Neural-network predictions (not calculations):

Task: estimate the ML-r²SCAN+rVV10 result for monolayer WSe2 on Au(110).
Answer: energy per unit area to separate the interface into unrelaxed slabs 0.75 J/m2

Task: estimate the ML-HSE06 result for CaDy7V7O28(SeO4) in I222 (remark: 4f levels left out).
Answer: estimated band gap 4.48 eV

Q: What does ML-r²SCAN+rVV10 give for Au2SeBr2 in Pm?
A: The hole effective mass is 0.60 m_e.

Task: estimate the ML-r2SCAN result for Th2Mn3In in Cmcm.
Answer: bulk modulus 67 GPa